| crystal | symmetry | system | theory | remark | result |
|---|---|---|---|---|---|
| Al4GaY | Immm, no. 71 | - | ML-r²SCAN | - | predicted band gap 0.00 eV |
| TlAlF6 | R-3 | interstitial Tl, in the growth that favours it most | ML-r²SCAN with HSE06 band edges | further charges may be stable | formation energy with Fermi level in mid gap -0.15 eV |
| melt-quenched amorphous SiYAlON (19.9 at.% Si, 12.4 at.% Y, 5.3 at.% Al, 55 at.% O and 7.5 at.% N) | - | - | ML-HSE06 | a learned potential made the glass | predicted gap with tail states 4.92 eV |
| TcSi2CN3 | Pnma, no. 62 | migration of the carbon vacancy, ion charge: 2, path: the easiest | ML-HSE06 on a learned potential's paths | - | migration barrier 2.22 eV |
| FePd(100) on top of perovskite CaSnO3(100) | - | - | ML-r²SCAN+rVV10 with HSE06 band edges | this method failed a lab check | electron barrier 0.44 eV |
| CsVO2 | P212121 | - | ML-r²SCAN+U | - | predicted band gap 1.24 eV |
| HgSe2S4 | C2, no. 5 | (30-1) slab | ML-r²SCAN | - | surface energy 0.16 J/m2 |
| La0.5Bi0.5Al0.5Sc0.5O3/PbSn0.75Ti0.25O3 on LaGa0.75Sc0.25O3(001) | - | - | an ML model of a dielectric-dependent hybrid + SOC | this method failed a lab check | electron barrier from the first layer into the second -0.40 eV |